compound  symmetry  system  method  energy to exchange two nearby atoms [eV]
Br3 Hf1  #225  Hf_Br–Br_Hf double antisite, charge: 0  ML-r2SCAN  4.46